Properties predicted by machine learning for materials that may not exist (not simulated directly)

ML-r2SCAN meta-GGA gives Ca4Ta4ZnC5 (I-4m2) an intrinsic resistivity at 300 K of 40.1 μΩ·cm.

ML-r2SCAN+rVV10 with HSE06 band edges gives a Ni(111) coating on fluorite-structured BaF2(111) a Schottky barrier Φ_n of 3.40 eV.

ML-r2SCAN+rVV10 with HSE06 band edges gives tetragonal InGaSb2(100) [zincblende (110)]/rhombohedral La2GeI2(0001) a VBM of InGaSb2 relative to La2GeI2 of 0.63 eV.

ML-r2SCAN+U, with HSE06's ε∞ predicts that Sr2FeB14W7O45 (P2) has a static k value of 9.5.

ML-r2SCAN meta-GGA gives the (0001) surface of Ge2Te3 (R-3m) a surface energy γ of 0.08 J m⁻².

ML-r2SCAN+rVV10 gives I41/amd TiO2(101) on Pnma BeAl2O4(010) (remark: this method failed a lab check) an ideal work of separation of 1.49 J m⁻².

ML-r2SCAN meta-GGA gives orthorhombic Fe14CoPd (#65) a Drude plasma energy ħΩ_p of 5.56 eV.

an ML model of the study of adsorption in HSE06 (starting from r2SCAN's structures) predicts that the (0 0 1) surface plane of orthorhombic KIrPtSrTe (#44) has an adsorption energy E_ads of CH3 calculated with the HSE06 hybrid functional of 1.01 eV.

ML-HSE06+SOC gives the junction between CdSe and InP0.875As0.125 on a (001) GaAs substrate (remark: this method failed a lab check) a VBM of CdSe relative to InAs0.125P0.875 of -0.35 eV.

ML-HSE06 on a learned potential's paths gives Ga migration by the vacancy mechanism in GaTaO4 (C2/m) (charge: 3, path: the easiest) an E_mig of 1.54 eV.

ML-r2SCAN meta-GGA predicts that a-HfO2 with a crystalline Ti3HfN4 overlayer (remark: a learned potential made the glass) has a work of separation W_sep without relaxation of 2.01 J m⁻².

ML-r2SCAN+rVV10 predicts that amorphous Al58Hf32Zr5Ga5 oxynitride with 8% N (remark: a learned potential made the glass) has a formation energy per atom of -3.19 eV atom⁻¹.

ML-r2SCAN meta-GGA predicts that crystalline NiZr on amorphous HfO2 with 4.5 O/nm² between them (remark: a learned potential made the glass; this method failed a lab check) has a metal gate effective work function of 3.73 eV.

ML-r2SCAN+rVV10 gives bilayer WCu2Se4 (remark: this method failed a lab check) a W_sep of 0.311 J m⁻².

ML-HSE06+SOC predicts that the junction between In0.6875Al0.0625Ga0.25As and Al0.25Ga0.75As0.125Sb0.875 on a (001) InP substrate (remark: this method failed a lab check) has a VBM of In0.6875Al0.0625Ga0.25As relative to Al0.25Ga0.75As0.125Sb0.875 of -0.64 eV.

ML-r2SCAN+rVV10 predicts that Ag3I2Br (P3m1) has a m_e* of 0.241 mₑ.